Surrogate-model predictions

surrogate HSE06 predicts that the Mo_B-Ca_B complex in c-BN has a binding energy of the complex for (Ca_B-Mo_B)^0 formed from Ca_B^-1 + Mo_B^+1 (energy cost of separating the pair) of 1.13 eV.
ML-estimated HSE06 predicts that the Y_Ga-Be_Ga complex in GaN has a binding energy of the complex for (Be_Ga-Y_Ga)^0 formed from Be_Ga^0 + Y_Ga^0 (energy cost of separating the pair) of 0.36 eV.
ML-estimated HSE06 predicts that Se on O's site next to interstitial K in α-quartz SiO2 [P3221] has a binding energy of the complex for neutral pair from neutral constituents (energy cost of separating the pair) of 0.56 eV.
ML-estimated HSE06 gives the C_i-Si_C complex in cubic C [Fd-3m, No. 227] a binding energy of the complex for neutral pair from neutral constituents (energy cost of separating the pair) of 1.21 eV.
surrogate HSE06 gives Ga on Si's site next to Mg on Zr's site in ZrSiO4 [I41/amd] (remark: shallow levels aren't counted) a (-1/-2) defect level above the top of the valence band of 1.42 eV.
ML-estimated r²SCAN gives H migration by the interstitial mechanism in GeO2 [P42/mnm] (rutile, charge -1) a migration barrier of 0.79 eV.
ML-predicted HSE06 predicts that P on Ga's site next to a vacancy of As in zinc-blende GaAs [F-43m] (remark: shallow levels aren't counted) has a (+2/+1) defect level above the top of the valence band of 0.15 eV.
estimated HSE06 gives the Zr_Al-Y_Al complex in corundum (Al2O3) a binding energy of the complex for (Y_Al-Zr_Al)^+1 formed from Y_Al^0 + Zr_Al^+1 (energy cost of separating the pair) of 0.19 eV.
ML-estimated HSE06 gives Cr on C's site next to a vacancy of Si in 4H-SiC [P63mc] a binding energy of the complex for (Cr_C-V_Si)^0 formed from Cr_C^+1 + V_Si^-1 (energy cost of separating the pair) of 5.09 eV.
estimated HSE06 gives the Ca_Zr-C_O complex in monoclinic ZrHfO4 [Pc, No. 7] (atomically ordered alloy) (remark: shallow levels aren't counted) a (-2/-4) defect level above the top of the valence band of 3.74 eV.
surrogate HSE06 gives the Y_La-Ga_La complex in A-La2O3 a binding energy of the complex for (Ga_La-Y_La)^-2 formed from Ga_La^-2 + Y_La^0 (energy cost of separating the pair) of 0.12 eV.
ML-predicted r²SCAN gives beryllium-vacancy-assisted migration of beryllium-site yttrium in wurtzite BeO [P63mc, No. 186] (q=-1) a migration barrier of 2.47 eV.
estimated HSE06 predicts that the N_i-Re_Hf complex in m-HfO2 has a binding energy of the complex for (Re_Hf-N_i)^+2 formed from Re_Hf^+2 + N_i^0 (energy cost of separating the pair) of 1 eV.
estimated HSE06 predicts that the Sc_Ga-N_O complex in β-Ga2O3 [C2/m, No. 12] (remark: shallow levels aren't counted) has a (0/-1) defect level above the top of the valence band of 2.42 eV.
ML-estimated HSE06 gives the C_Si-Ba_Si complex in beta-Si3N4 a binding energy of the complex for (Ba_Si-C_Si)^+2 formed from Ba_Si^+1 + C_Si^+1 (energy cost of separating the pair) of 1.98 eV.
estimated r²SCAN gives Si migration by the vacancy mechanism in ZrN [Fm-3m] (rock-salt, on N's site, paired with a vacancy of N) a migration barrier of 4.18 eV.